Formula & Symmetry & System & Theory & Remark & Result \\
\hline
Sr12LaGa3P12 & I4 & interstitial P & ML-r2SCAN with HSE06 band edges & further charges may be stable & E(0/−) - E_VBM 0.88 eV \\
NbSi electrode on Al₂O₃ & - & - & ML-r2SCAN & a learned potential made the glass; this method failed a lab check & effective workfunction Φ_eff 4.10 eV \\
amorphous zirconium-germanium-antimony (8 at.% Zr, 24 at.% Ge and 68 at.% Sb) & - & - & ML-r2SCAN & a learned potential made the glass & ε(0) 32.2 \\
CuGa₂ on a BeTe(110) substrate & - & - & ML-r2SCAN with HSE06 band edges & this method failed a lab check & n-SBH 1.66 eV \\
Ni2In3 on AlGaAs2(001) & - & - & ML-r2SCAN with HSE06 band edges & this method failed a lab check & n-SBH 0.99 eV \\
GdO₁₆TaZr₆ & I4̄m2 & - & ML-r2SCAN+U & - & estimated band gap 4.35 eV \\
cobalt-titanium-boron metallic glass (73 at.% Co, 12 at.% Ti and 15 at.% B) & - & - & ML-r2SCAN & a learned potential made the glass & density ρ 7.90 g/cm³ \\
ordered Te₀.₇₅SeS₀.₂₅Mo₀.₇₅W₀.₂₅ & P1 & - & ML-r2SCAN and r2SCAN+rVV10 & - & ion-clamped dielectric constant 13.8 \\
CuSi3Ag2P3O15 & P-1 & - & ML-HSE06 & - & estimated band gap 2.72 eV \\
Bi₂₅LiMnP₃Se₁₈Th & P1 & (001) surface & ML-RPBE & - & H adsorption energy (RPBE) 0.64 eV \\
B₅C₃N & P6₃mc & (101̄0) surface & ML-r2SCAN & - & E_vac − E_VBM 4.95 eV \\
monolayer PdSe2 on graphite & - & - & ML-r2SCAN+rVV10 & - & rigid work of separation 0.33 J m⁻² \\
Y₂SiO₅(201̄) with a NaCl(110) overlayer & - & - & ML-r2SCAN+rVV10 & this method failed a lab check & work per unit area to separate the interface into two free surfaces 0.80 J m⁻² \\
KCeP4O12 & P21 & - & ML-r2SCAN+U & - & average electron effective mass 48 mₑ \\
P63/mmc Ti(0001) on P-3m1 La2O2Se(0001) & - & - & ML-r2SCAN+rVV10 with HSE06 band edges & this method failed a lab check & n-SBH 0.51 eV \\
Al₂Ca₃Cl₁₄Na₂ & R3 & - & ML-r2SCAN+rVV10 & - & effective mass of a hole (m*h) 14.6 mₑ \\
AlTiZn₄ & P6/mmm & - & ML-r2SCAN & - & shear modulus G 62 GPa \\
ordered GeSe₀.₇₅Te₀.₂₅ & P1̄ & F-for-Se substitution, in the growth environment that most promotes this defect & ML-r2SCAN+rVV10 with HSE06 band edges & further charges may be stable & ΔHf (EF = E_VBM + Eg/2) 1.26 eV \\
Ta₃N₅(110) with an orthorhombic BaTiO₃(010) overlayer & - & - & ML-r2SCAN+rVV10 & this method failed a lab check & work per unit area to separate the interface into two free surfaces 1.60 J m⁻² \\
Sc₂O₃(110)–Al(001) interface & - & - & ML-r2SCAN+rVV10 & this method failed a lab check & reversible work per unit area to separate the interface into two free surfaces 1.10 J m⁻² \\
a-B₃₅.₅La₅.₁Ti₁.₇O₄₅.₁N₁₂.₇ & - & - & ML-r2SCAN with HSE06's shift & a learned potential made the glass; this method failed a lab check & estimated band gap energy by the Tauc method 4.31 eV \\
LaAl₀.₇₅Sc₀.₂₅O₃–SrSnO₃ heterointerface grown on AgTa₀.₂₅Sb₀.₇₅O₃(001) & - & - & an ML model of a dielectric-dependent hybrid+SOC & this method failed a lab check & ΔEv (first layer relative to the second layer) 0.77 eV \\
Nb on a H-terminated diamond(111) substrate & - & - & ML-r2SCAN with HSE06 band edges & this method failed a lab check & n-SBH 4.53 eV \\
amorphous arsenic-phosphorus-sulfur (73 at.% As, 2 at.% P and 25 at.% S) & - & - & ML-r2SCAN+rVV10 & a learned potential made the glass & formation energy per atom 0.05 eV/atom \\